# Surrogate-model predictions for known or invented materials (not calculations)

When BaS3O9 (P21, no. 4) is calculated with ML-r2SCAN, the optical dielectric constant is 2.50.

When Ima2 Ca2Ga2O5 (010) with a Fm-3m Rb2O (111) overlayer is calculated with ML-r²SCAN+rVV10 (remark: this method failed a lab check), the work of separation is 0.51 J m⁻².

We ran ML-r²SCAN+rVV10 with HSE06 band edges on I4/mmm Bi2O2Se(103) on Pa-3 SrN2O6(110) and found that its band offset VBM(Bi2O2Se) − VBM(SrN2O6) is 3.47 eV.

When the (001) LaY4Nb7Si8 surface (P4/nmm, no. 129) is calculated with ML-r2SCAN, the electron work function is 2.39 eV.

We ran ML-HSE06 on amorphous Si45La43Sc12 oxynitride with 28% N (remark: a learned potential made the glass) and found that its estimated band gap including tail states is 4.19 eV.

When FeNiSn4 (P4/mcc, no. 124) is calculated with ML-r²SCAN+rVV10, the Drude plasma frequency is 3.89 eV.

We ran ML-r2SCAN on a single Ti ↔ Mg site swap in Mg2Rh5TiB2 (P4/mbm, no. 127) (charge: 0) and found that its energy required to interchange two atoms on nearby lattice sites is 0.76 eV.

When a Ba0.5Pb0.5Hf0.25Ti0.75O3/SrxPb1−xTiO3 (x = 0.5) heterostructure grown on SrTiO3(001) is calculated with an ML model of a dielectric-dependent hybrid + spin-orbit coupling (remark: this method failed a lab check), the band offset VBM(Ba0.5Pb0.5Hf0.25Ti0.75O3) − VBM(Sr0.5Pb0.5TiO3) is -0.31 eV.

We ran ML-r2SCAN on the (100) surface of Ca3Zn2O5 (P42/n) and found that its surface energy is 1.07 J m⁻².

When the Ba (110)–TaN (110) (rock salt type) interface is calculated with ML-r²SCAN+rVV10 (remark: this method failed a lab check), the work of separation is 2.23 J m⁻².

When YMnAu (Imma, no. 74) is calculated with ML-r2SCAN, the compression modulus is 90 GPa.

We ran ML-r2SCAN on CaAl12O19 (calcium hexaaluminate) (P63mc, no. 186) and found that its shear modulus μ is 118 GPa.

When amorphous Ni36In31Zn29Mg4 oxide is calculated with ML-r²SCAN+rVV10 (remark: a learned potential made the glass), the mass density (ρ) is 6.04 g/cm³.

When P42/m PdS (101) on a Pm-3m TlCl (110) substrate is calculated with ML-r²SCAN+rVV10 with HSE06 band edges, the band offset VBM(PdS) − VBM(TlCl) is 0.47 eV.

We ran ML-r2SCAN on the Al host with Li solute at T = 550 K and found that its Gibbs free energy of grain boundary segregation is -0.22 eV.

When neon in an interstitial position in PbThI6 (P-31c, no. 163) is calculated with an ML model of the study of a defect (r²SCAN+rVV10, against HSE06's band edges) (remark: further charges may be stable), the E_form (mid-gap Fermi level, growth conditions favoring the defect) is 1.04 eV.